crystal & space group & method & remark & result \\
\hline
Th2O3Te & No. 129 & ML-DFT-HSE06 & - & estimated band gap Eg 1.9 eV \\
amorphous Zr31P30Si27B12 oxide & - & ML-r2SCAN+rVV10 & a learned potential made the glass & E 65 GPa \\